Crystal  Functional  Remark  Electron barrier from the first layer into the second [eV]
Al0.4375Ga0.5625P0.3125Sb0.6875/InP heterojunction, (110) orientation, at the in-plane lattice constant of InP  ML-HSE06+SOC  this method failed a lab check  -0.6